| Formula | Space group | System | Theory | Remark | Result |
|---|---|---|---|---|---|
| Na₁₂Pb₂Br₃Cl₉F₄ | R-3m | - | ML-r2SCAN+rVV10 | - | mh 2.41 m₀ |
| W-Zn compound WZn₂ | Pnma | - | ML-PBEsol + spin-orbit coupling | - | electrical resistivity at 300 K 24.4 μΩ·cm |
| amorphous La27Co28Ti26Nb19 oxide | - | - | ML-r2SCAN with HSE06's shift | a learned potential made the glass; this method failed a lab check | estimated optical band gap (Tauc) 4.19 eV |
| a-SiAsTeSe (atomic ratio Si:As:Te:Se = 45:5:48:2) | - | - | ML-r2SCAN+rVV10 | a learned potential made the glass | mass density (ρ) 4.14 g/cm3 |
| Cs₂SiSe₃ | C2/m | - | an ML model of an optimally tuned hybrid with spin-orbit coupling | - | estimated band gap Eg 4.37 eV |
| Li₂CdSiTe₂S₂ | C2 | - | ML-DFT-r2SCAN | - | estimated band gap Eg 2.34 eV |
| amorphous As37Te63 | - | - | ML-r2SCAN+D3 | a learned potential made the glass | formation energy E_f 0.12 eV per atom |
| Ba₂Mg₂Sb₂O | P6₃/mmc | antimony on the magnesium site, at the defect's most favorable μ limit | ML-r2SCAN with HSE06 band edges | further charges may be stable | defect formation enthalpy with the Fermi energy at midgap 1.90 eV |
| Na₂CsNbTe₄ (sodium cesium niobium telluride) | P2₁/c | - | ML-r2SCAN+rVV10 | - | conduction-band effective mass 1.80 m₀ |
| NiRh₂O₄ (nickel rhodium oxide) | Imma | Niᵢ diffusion, ion charge: 2, path: the easiest | ML-HSE06 on a learned potential's paths | - | Em 0.37 eV |
| Ca2V3O8 | P63 | interstitial Ca, in the growth that favours it most | ML-r2SCAN with HSE06 band edges | further charges may be stable | defect formation enthalpy with the Fermi energy at midgap 1.74 eV |
| amorphous Mg1O0.73N0.18 on InGaAs2 | - | - | ML-r2SCAN with hybrid band edges | a learned potential made the glass; this method failed a lab check | Ec(Mg₁O₀.₇₃N₀.₁₈) - Ec(InGaAs₂) 1.55 eV |
| Sc4Sn3 | I-43d | - | ML-r2SCAN, quasi-harmonic to first order | - | r2SCAN-calculated average linear thermal expansivity at T = 300 K 12.2 10⁻⁶/K |
| Y3ScC2 | C2/m | - | ML-DFT-PBEsol | - | electrical resistivity at 300 K 54 μΩ·cm |
| Pt2Sn | P-62m | - | ML-DFT-r2SCAN | - | plasma energy ħω_p 4.32 eV |
| La₂U₃CoCl₂O₁₂ | P-1 | T = 300 K | ML-DFT-r2SCAN | - | lattice thermal conductivity without isotope scattering 2.54 W/m·K |
| La₉TaSe₄N₆ | I4/m | - | ML-DFT-r2SCAN | - | estimated band gap Eg 0.00 eV |
| a-SiO₂/(Rb,Y)Ox/a-HfO₂ (Rb:Y = 50:50 in the interlayer) | - | - | ML-DFT-r2SCAN | a learned potential made the glass; this method failed a lab check; the HfO2 is largely crystalline | gate threshold voltage shift -1.264 V |
| a-Al₀.₅Mg₀.₅O₀.₉₁N₀.₂₃/GaN insulator-semiconductor interface | - | - | ML-r2SCAN with hybrid band edges | a learned potential made the glass; this method failed a lab check | Ec(Al₀.₅Mg₀.₅O₀.₉₁N₀.₂₃) - Ec(GaN) 1.34 eV |
| a-Zr–Y–Hf–O (22.6 at.% Zr, 9.1 at.% Y, 3.1 at.% Hf and 65.2 at.% O) | - | - | ML-DFT-r2SCAN | a learned potential made the glass | static relative permittivity 22.4 |
| In₄SnS₄ (indium tin sulfide) | Pa-3 | In and Sn on each other's sites, charge: 0 | ML-r2SCAN+rVV10 | - | energy required to interchange two atoms on nearby lattice sites 0.63 eV |
| P-3m1 ZrTe2(0001) on Fd-3m Ge(111) | - | - | ML-r2SCAN+rVV10 | this method failed a lab check | work per unit area to separate the interface into two free surfaces 0.67 J/m2 |
| CaTi₂N₂ (calcium titanium nitride) | P-3m1 | - | ML-r2SCAN+rVV10 | - | estimated band gap Eg 0.00 eV |
| Mg₇Hg₈SnO₁₆ (magnesium mercury tin oxide) | C2/m | (310) surface plane | ML-DFT-r2SCAN | - | ionization potential 4.85 eV |
| (001) C₁₄H₁₇BF₂N₄ surface | P-1 | - | ML-r2SCAN+rVV10 | - | ionization potential 5.00 eV |
| Te | P3121 | Cu on Te's site | ML-DD-RSH-CAM | further charges may be stable | ε(0/−1) − Ev 0.07 eV |
| Cu-W compound Cu₃W | Pmmn | (121) surface plane | ML-r2SCAN+rVV10 | - | surface energy per unit area 2.41 J/m2 |
| amorphous Hf68Ti23B9 oxide | - | - | ML-r2SCAN with HSE06's shift | a learned potential made the glass; this method failed a lab check | estimated optical band gap (Tauc) 4.30 eV |
| Y3In3TeN4 | Cmcm | - | ML-r2SCAN+rVV10 | - | E_form -1.10 eV per atom |
| LiYS₂ (lithium yttrium sulfide) | R-3m | nitrogen-on-sulfur substitution | an ML model of the study of a defect (r2SCAN+rVV10, against HSE06's band edges) | further charges may be stable | defect formation energy E_f (EF at midgap, most favorable chemical potentials) 1.43 eV |
| Sc7In3 | Immm | (013) surface | ML-DFT-PBEsol | - | surface energy per unit area 1.30 J/m2 |
| LaSmTe₃ (lanthanum samarium telluride) | Pnma | vacant samarium site, at the defect's most favorable μ limit | ML-r2SCAN with HSE06 band edges | further charges may be stable | defect formation enthalpy with the Fermi energy at midgap 1.59 eV |